Learned estimates of DFT results for materials that may not exist (not first-principles results).

Calculations on Nb15Tl3Au2S30 in #6 with ML-DFT-r2SCAN yield a lattice vibrational free energy at 100 K of 38.5 meV per atom. With ML-DFT-r2SCAN, we obtain for Mg3Ti2ZrN6 in I-4m2 a lattice vibrational free energy at 100 K of 72.6 meV per atom.